{"formula": "SrBe2As2(211) surface", "sg": "Pnma", "xc": "ML-r2SCAN+rVV10", "ionization potential [eV]": 4.1}
{"formula": "Mg2PtNi", "sg": "P63/mmc", "xc": "ML-r2SCAN", "shear modulus [GPa]": 42}
{"formula": "Sr2Nb2O7", "sg": "Pna21", "xc": "ML-r2SCAN", "remark": "without LO-TO splitting", "top optical phonon [cm⁻¹]": 889}
{"formula": "Ca3Mn3O8", "sg": "P-1", "case": "neutral V_O, O-rich", "xc": "ML-r2SCAN+U", "defect formation energy [eV]": 2.8}
{"formula": "monolayer WSe2 on ZrSiS", "xc": "ML-r2SCAN+rVV10 with HSE06 band edges", "remark": "this method failed a lab check", "electron barrier [eV]": 1.4}
{"formula": "BaLaInSe4", "sg": "P21/m", "xc": "ML-r2SCAN+rVV10", "energy of formation [eV per atom]": -1.8}
{"formula": "MgMnTeO", "sg": "Cc", "xc": "ML-HSE06", "predicted band gap [eV]": 2.5}
{"formula": "Th2Ta2O9", "sg": "P2/m", "xc": "ML-r2SCAN", "energy of formation [eV per atom]": -3.6}